Surrogate-model predictions for materials that may not exist.

junction between β-Ga₁.₅Al₀.₅O₃ and β-In₀.₂₅Al₀.₇₅GaO₃ on a (010) β-Al₀.₂₅Ga₁.₇₅O₃ substrate by an ML model of a dielectric-dependent hybrid + spin-orbit coupling (remark: this method failed a lab check) → hole barrier from the first layer into the second 0.04 eV
junction between β-Ga₁.₂₅Al₀.₇₅O₃ and β-Al₀.₇₅In₀.₅Ga₀.₇₅O₃ on a (2̄01) β-Ga₂O₃ substrate by an ML model of a dielectric-dependent hybrid + spin-orbit coupling (remark: this method failed a lab check) → hole barrier from the first layer into the second -0.41 eV
junction between β-Al₀.₅In₀.₂₅Ga₁.₂₅O₃ and β-Ga₁.₂₅Al₀.₇₅O₃ on a (2̄01) β-In₀.₂₅Ga₁.₇₅O₃ substrate by an ML model of a dielectric-dependent hybrid + spin-orbit coupling (remark: this method failed a lab check) → hole barrier from the first layer into the second 0.19 eV
Sr0.5Pb0.5Sn0.75Ti0.25O3/KTaO3 on SrTiO3(001) by an ML model of a dielectric-dependent hybrid + spin-orbit coupling (remark: this method failed a lab check) → hole barrier from the first layer into the second 1.00 eV
junction between β-Ga₁.₇₅In₀.₂₅O₃ and β-Al₁.₂₅In₀.₂₅Ga₀.₅O₃ on a (010) β-Al₁.₅In₀.₅O₃ substrate by an ML model of a dielectric-dependent hybrid + spin-orbit coupling (remark: this method failed a lab check) → hole barrier from the first layer into the second 0.12 eV
junction between Ag₀.₅Na₀.₅NbO₃ and Na₀.₅K₀.₅SbO₃ on a (001) PrScO₃ substrate by an ML model of a dielectric-dependent hybrid + spin-orbit coupling (remark: this method failed a lab check) → hole barrier from the first layer into the second 0.97 eV
junction between β-LuGaO₃ and β-Al₀.₂₅In₀.₅Ga₁.₂₅O₃ on a (001) β-Ga₂O₃ substrate by an ML model of a dielectric-dependent hybrid + spin-orbit coupling (remark: this method failed a lab check) → hole barrier from the first layer into the second 0.05 eV
β-AlGaO3/β-Ga2O3 on β-In0.25Ga1.75O3(010) by an ML model of a dielectric-dependent hybrid + spin-orbit coupling (remark: this method failed a lab check) → hole barrier from the first layer into the second -0.01 eV
junction between β-AlGa₀.₇₅In₀.₂₅O₃ and β-Ga₀.₅Al₁.₅O₃ on a (010) β-Ga₂O₃ substrate by an ML model of a dielectric-dependent hybrid + spin-orbit coupling (remark: this method failed a lab check) → hole barrier from the first layer into the second 0.05 eV
junction between β-Ga₁.₇₅Al₀.₂₅O₃ and β-Ga₂O₃ on a (010) β-Al₁.₂₅Ga₀.₇₅O₃ substrate by an ML model of a dielectric-dependent hybrid + spin-orbit coupling (remark: this method failed a lab check) → hole barrier from the first layer into the second 0.04 eV
junction between β-Al₁.₂₅In₀.₂₅Ga₀.₅O₃ and β-Ga₀.₇₅Al₁.₂₅O₃ on a (2̄01) β-Al₁.₅In₀.₂₅Ga₀.₂₅O₃ substrate by an ML model of a dielectric-dependent hybrid + spin-orbit coupling (remark: this method failed a lab check) → hole barrier from the first layer into the second 0.24 eV
junction between β-In₀.₂₅Al₀.₇₅GaO₃ and β-Al₁.₂₅In₀.₂₅Ga₀.₅O₃ on a (2̄01) β-In₀.₂₅Ga₁.₇₅O₃ substrate by an ML model of a dielectric-dependent hybrid + spin-orbit coupling (remark: this method failed a lab check) → hole barrier from the first layer into the second 0.18 eV
junction between SrSn₀.₂₅Hf₀.₇₅O₃ and SrSnO₃ on a (001) Ba₀.₅Pb₀.₅TiO₃ substrate by an ML model of a dielectric-dependent hybrid + spin-orbit coupling (remark: this method failed a lab check) → hole barrier from the first layer into the second 0.16 eV
β-Ga2O3/β-AlGaO3 on β-Al0.75In0.25GaO3(−201) by an ML model of a dielectric-dependent hybrid + spin-orbit coupling (remark: this method failed a lab check) → hole barrier from the first layer into the second 0.18 eV
junction between β-AlGaO₃ and β-Al₀.₂₅In₀.₂₅Ga₁.₅O₃ on a (010) β-Al₀.₂₅Ga₁.₇₅O₃ substrate by an ML model of a dielectric-dependent hybrid + spin-orbit coupling (remark: this method failed a lab check) → hole barrier from the first layer into the second -0.03 eV
junction between PbTi₀.₂₅Zr₀.₇₅O₃ and Sr₀.₅Pb₀.₅Zr₀.₇₅Ti₀.₂₅O₃ on a (001) PbZrO₃ substrate by an ML model of a dielectric-dependent hybrid + spin-orbit coupling (remark: this method failed a lab check) → hole barrier from the first layer into the second 0.05 eV
NaTa0.25Sb0.75O3/Ba0.5Sr0.5Hf0.75Ti0.25O3 on SrTiO3(001) by an ML model of a dielectric-dependent hybrid + spin-orbit coupling (remark: this method failed a lab check) → hole barrier from the first layer into the second -0.53 eV
junction between β-In₀.₅Al₁.₅O₃ and β-Ga₁.₅Al₀.₅O₃ on a (2̄01) β-Al₀.₅In₀.₅GaO₃ substrate by an ML model of a dielectric-dependent hybrid + spin-orbit coupling (remark: this method failed a lab check) → hole barrier from the first layer into the second -0.17 eV
junction between β-Ga₀.₇₅Al₁.₂₅O₃ and β-Al₁.₂₅In₀.₅Ga₀.₂₅O₃ on a (010) β-Ga₂O₃ substrate by an ML model of a dielectric-dependent hybrid + spin-orbit coupling (remark: this method failed a lab check) → hole barrier from the first layer into the second 0.09 eV
junction between BaTi₀.₅Zr₀.₅O₃ and Na₀.₅K₀.₅NbO₃ on a (001) SrZr₀.₇₅Sn₀.₂₅O₃ substrate by an ML model of a dielectric-dependent hybrid + spin-orbit coupling (remark: this method failed a lab check) → hole barrier from the first layer into the second -0.32 eV
junction between LaInO₃ and AgNbO₃ on a (001) PrScO₃ substrate by an ML model of a dielectric-dependent hybrid + spin-orbit coupling (remark: this method failed a lab check) → hole barrier from the first layer into the second -0.66 eV
junction between BaZrO₃ and Sr₀.₅Pb₀.₅Zr₀.₇₅Sn₀.₂₅O₃ on a (001) LaScO₃ substrate by an ML model of a dielectric-dependent hybrid + spin-orbit coupling (remark: this method failed a lab check) → hole barrier from the first layer into the second -1.14 eV
junction between La₀.₅Y₀.₅Al₀.₂₅Sc₀.₇₅O₃ and SrSn₀.₅Hf₀.₅O₃ on a (001) NdScO₃ substrate by an ML model of a dielectric-dependent hybrid + spin-orbit coupling (remark: this method failed a lab check) → hole barrier from the first layer into the second 0.75 eV
junction between PbHfO₃ and KNbO₃ on a (001) Sr₀.₅Ca₀.₅Zr₀.₇₅Ti₀.₂₅O₃ substrate by an ML model of a dielectric-dependent hybrid + spin-orbit coupling (remark: this method failed a lab check) → hole barrier from the first layer into the second 0.72 eV